crystal  symmetry  method  result
cubic K2PtCl6(100)/marcasite-type OsSb2(010) interface  -  ML-r2SCAN+rVV10 with HSE06 band edges  valence offset (film less substrate) -1.62 eV
La$_{2}$Zn$_{4}$InGa$_{3}$  P$\bar{4}$m2  ML-DFT (r2SCAN)  shear modulus 47.4 GPa
ScMo$_{5}$Pt$_{3}$Rh$_{5}$  Cmcm  ML-DFT (r2SCAN)  bulk modulus 265 GPa
Na$_{2}$HgSnSe$_{4}$  C2  ML-r2SCAN+rVV10  static permittivity 12.8